Output of a DFT surrogate for possibly hypothetical materials.

[ML-HSE06] a-Si0.57Y0.32Al0.11O1.785 (remark: a learned potential made the glass): predicted gap with tail states = 5.78 eV
[ML-r2SCAN+D3] a-As28Ga45Se4Si23 (remark: a learned potential made the glass): predicted gap without tail states = 1.72 eV
[ML-r2SCAN] a-Ti0.59Si0.35Mg0.06O1.94 (remark: a learned potential made the glass): predicted gap with tail states = 2.96 eV
[ML-r2SCAN+D3] a-Sb11Si11Te78 (remark: a learned potential made the glass): predicted gap without tail states = 0.98 eV
[ML-HSE06] a-Se16Si16Te68 (remark: a learned potential made the glass): predicted gap without tail states = 1.51 eV
[ML-r2SCAN] amorphous Al51Si49 oxynitride with 24% N (remark: a learned potential made the glass): predicted gap with tail states = 3.59 eV
[ML-HSE06] amorphous La43As30Al27 oxide (remark: a learned potential made the glass): predicted gap with tail states = 5.17 eV
[ML-HSE06] a-As41Ga20Se4Te35 (remark: a learned potential made the glass): predicted gap without tail states = 1.55 eV